These calculated values have been blurred a little, so none is exact.

In the approximate HSE06 hybrid DFT description of C on Si's site next to P on Si's site in α-quartz SiO2 (P3221), the binding energy of the complex for C<sub>Si</sub><sup>×</sup> + P<sub>Si</sub><sup>•</sup> -> (C<sub>Si</sub>-P<sub>Si</sub>)<sup>•</sup> (positive means attraction) is 0.27 eV.
Within the approximate HSE06 hybrid DFT approximation, the binding energy of the complex for Fermi level at the conduction band minimum (positive means attraction) for a nearest-neighbor B<sub>Ga</sub>–S<sub>N</sub> pair in gallium(III) nitride (GaN) takes the value about 0.59 eV.
Note on a nearest-neighbor Al<sub>Ga</sub>–Ca<sub>Ga</sub> pair in beta-gallia: binding energy of the complex for Al<sub>Ga</sub><sup>×</sup> + Ca<sub>Ga</sub><sup>•</sup> -> (Al<sub>Ga</sub>-Ca<sub>Ga</sub>)<sup>•</sup> (positive means attraction) with approximate PBE0 is about 0.01 eV.
The table lists the approximate HSE06 hybrid DFT binding energy of the complex for V<sub>N</sub><sup>•</sup> + V<sub>Si</sub>′ -> (V<sub>N</sub>-V<sub>Si</sub>)<sup>×</sup> (positive means attraction) for a vacancy of N next to a vacancy of Si in β-Si3N4 (P63/m) (remark: v_Si can rearrange into a lower defect) as 3.43 eV.
The value we adopt for the approximate HSE06 hybrid DFT binding energy of the complex for La<sub>Al</sub><sup>×</sup> + V<sub>Al</sub>′′′ -> (La<sub>Al</sub>-V<sub>Al</sub>)′′′ (positive means attraction) of La on Al's site next to a vacancy of Al in alpha-Al2O3 (R-3c) (remark: La_Al–v_Al(-3) may not be converged; La_Al–v_Al can rearrange into a lower defect; v_Al can rearrange into a lower defect) is about 1.15 eV.
For a nearest-neighbor La<sub>Al</sub>–Mg<sub>Al</sub> pair in alpha-aluminium oxide, the approximate r2SCAN meta-GGA binding energy of the complex for La<sub>Al</sub><sup>••</sup> + Mg<sub>Al</sub><sup>×</sup> -> (La<sub>Al</sub>-Mg<sub>Al</sub>)<sup>••</sup> (positive means attraction) is about 0.68 eV.
The approximate HSE06 hybrid DFT prediction for the binding energy of the complex for Fermi level at the conduction band minimum (positive means attraction) of a nearest-neighbor P<sub>C</sub>–F<sub>i</sub> pair in 4H-carborundum is 0.5 eV.
Estimated binding energy of the complex for Al<sub>Sc</sub><sup>×</sup> + V<sub>O</sub><sup>••</sup> -> (Al<sub>Sc</sub>-V<sub>O</sub>)<sup>••</sup> (positive means attraction) for a nearest-neighbor Al<sub>Sc</sub>–V<sub>O</sub> pair in cubic scandium(III) oxide (approximate PBE0): about 0.60 eV.
